Estimates, from a fitted model

Columns: ML-estimated band gap [eV]; ML-estimated average atomic volume [Å³]
CuPb5S4I4O12 is 1.97, 20
Al2Ge0.6Si0.4Se is 1.72, 23
Sr3Sn(SbSe4)2 is 0.92, 28
Br0.92Cl0.08 is 2.07, 33
Zn(PF6)2 is 9.52, 12.9
RbBrO2F2 is 4.86, 18.5
InCl3 is 5.10, 27
ZrS1.5Te0.5 (P-3m1, #164) is 0.93, 25
BaDyAlMoSe6 is 1.33, 26
Bi2Pb3Se6 is 0.23, 29
MnNi0.92Ba0.08F6 is 2.71, 12.0
Al0.9In0.1N is 4.96, 10.9
FeTe0.39Se0.61 is 0.59, 20
KBi0.95Sb0.05P2Se6 (P21, #4) is 1.74, 27
Cu2CdGe0.26Sn0.74Se4 is 0.98, 24
Ag0.44CdCu1.56S4Sn is 1.37, 22
K2Tl6Mn3As2F30 is 3.49, 16.4
SiBH5Se3N2 is 3.09, 15.2
K0.94H0.06Ti2BiO6 is 3.31, 12.6
TlBi0.68Sb0.32Te2 is 0.10, 33
Ca4V2S6O21 is 2.87, 13.1
Li2SnF6 is 8.18, 11.1
EuCd1.9Zn0.1Sb2 is 0.49, 29
Ca2NiO2F2 is 4.21, 12.3